Surrogate-model predictions

At the ML-estimated r2SCAN+rVV10 level, Cu2S(100) (P43212) on a Mg2NF(101) (I41/amd) substrate shows a work per unit area to separate the interface into two free surfaces of 0.88 J/m².
At the ML-estimated r2SCAN+rVV10 level, P212121 Ag2GeO3(010) on R-3c AlF3(01-12) shows a work per unit area to separate the interface into two free surfaces of 1.05 J/m².
According to ML-estimated r2SCAN+rVV10, Zr3Te(100) (I-4) on a TaN(10-10) (P-6m2) substrate has a work per unit area to separate the interface into two free surfaces of 2.61 J/m².
At the ML-estimated r2SCAN+rVV10 level, SmRh(111) (Pm-3m) on a CuAu(001) (P4/mmm) substrate shows a work per unit area to separate the interface into two free surfaces of 3.38 J/m².
At the ML-estimated r2SCAN+rVV10 level, Co2FeAl(100) (Fm-3m) on a W(100) (Im-3m) substrate shows a work per unit area to separate the interface into two free surfaces of 5.02 J/m².
According to ML-estimated r2SCAN+rVV10, Gd3BiO3(100) (C2/m) on a SrN6(011) (Fddd) substrate has a work per unit area to separate the interface into two free surfaces of 0.89 J/m².
According to ML-estimated r2SCAN+rVV10, TaRu(101) (P4/mmm) on a Ca(100) (Fm-3m) substrate has a work per unit area to separate the interface into two free surfaces of 2.16 J/m².
According to ML-estimated r2SCAN+rVV10, HfGe2(021) (Cmcm) on a Ca3WO6(010) (P21/c) substrate (remark: this method failed a lab check: work of separation) has a work per unit area to separate the interface into two free surfaces of 1.03 J/m².
At the ML-estimated r2SCAN+rVV10 level, TiTc(111) (Pm-3m) on a K2Se3(110) (Cmc21) substrate (remark: this method failed a lab check: work of separation) shows a work per unit area to separate the interface into two free surfaces of 3.08 J/m².
According to ML-estimated r2SCAN+rVV10, R3m MoS2(0001) on P41212 SiO2(101) has a work per unit area to separate the interface into two free surfaces of 0.65 J/m².
At the ML-estimated r2SCAN+rVV10 level, Na2PtO2(010) (Immm) on a ZrS2(0001) (P-3m1) substrate shows a work per unit area to separate the interface into two free surfaces of 0.7 J/m².
At the ML-estimated r2SCAN+rVV10 level, the interface between Sr(111) and Na2O(111) (remark: this method failed a lab check: a work of adhesion's change between two substrates) shows a reversible work per unit area to separate the interface into two free surfaces of 0.36 J/m².
According to ML-estimated r2SCAN+rVV10, P4/mmm CuAu(101) on P42/mnm IrO2(110) has a work per unit area to separate the interface into two free surfaces of 1.9 J/m².
According to ML-estimated r2SCAN+rVV10, Pd2Ge(11-21) (P-62m) on a K3As(0001) (P63/mmc) substrate (remark: this method failed a lab check: work of separation) has a work per unit area to separate the interface into two free surfaces of 0.99 J/m².
At the ML-estimated r2SCAN+rVV10 level, PrMg(110) (Pm-3m) on a TlInS2(0001) (P63/mmc) substrate (remark: this method failed a lab check: work of separation) shows a work per unit area to separate the interface into two free surfaces of 0.77 J/m².
At the ML-estimated r2SCAN+rVV10 level, R-3m Bi(0001) on Cmcm CrB(111) shows a work per unit area to separate the interface into two free surfaces of 1.22 J/m².
At the ML-estimated r2SCAN+rVV10 level, the interface between Sr(111) and V-ended VB2(0001) (remark: this method has passed no lab check, and failed one on pairs that react) shows a reversible work per unit area to separate the interface into two free surfaces of 1.89 J/m².
At the ML-estimated r2SCAN+rVV10 level, Rh2P(111) (Fm-3m) on an YB2(10-11) (P6/mmm) substrate shows a work per unit area to separate the interface into two free surfaces of 2.88 J/m².
At the ML-estimated r2SCAN+rVV10 level, Ni3N(10-11) (P6322) on a TaB2(10-11) (P6/mmm) substrate shows a work per unit area to separate the interface into two free surfaces of 4.61 J/m².
According to ML-estimated r2SCAN+rVV10, YSi2(001) (I41/amd) on a Ba2ZnO3(001) (C2/c) substrate (remark: this method failed a lab check: work of separation) has a work per unit area to separate the interface into two free surfaces of 1.3 J/m².
At the ML-estimated r2SCAN+rVV10 level, CuAl2(211) (I4/mcm) on a V2C(010) (Pbcn) substrate shows a work per unit area to separate the interface into two free surfaces of 3.91 J/m².
At the ML-estimated r2SCAN+rVV10 level, HoS(100) (Fm-3m) on a Zr3Si(100) (P42/n) substrate shows a work per unit area to separate the interface into two free surfaces of 2.03 J/m².
According to ML-estimated r2SCAN+rVV10, FeB(210) (Pnma) on a SiS2(010) (Ibam) substrate (remark: this method failed a lab check: work of separation) has a work per unit area to separate the interface into two free surfaces of 0.48 J/m².
According to ML-estimated r2SCAN+rVV10, TaO2(100) (P42/mnm) on a V3Ge(111) (Pm-3n) substrate has a work per unit area to separate the interface into two free surfaces of 2.27 J/m².